compound & space group & functional & predicted least direct gap with spin-orbit coupling [eV] \\
\hline
CsNaZnH₄ & P2₁/m, No. 11 & ML-HSE06 & 5.03 \\